These calculated values have been blurred a little, so none is exact

Formula  Symmetry  System  Functional  Location of ε(-2/-3) above the valence band edge [eV]
monoclinic HfO2  P21/c  Mg on Hf's site next to Ta on Hf's site  approximate HSE06  5.41